Surrogate-model predictions

1. Y3Al5O12 (Ia-3d, No. 230), diffusion of interstitial N, garnet, triply negative: ML-estimated hybrid DFT (HSE06) migration barrier 1.47 eV
2. Si2N2O (Cmc21, No. 36), diffusion of interstitial S, orthorhombic, doubly positive: surrogate DFT (r2SCAN) migration barrier 1.01 eV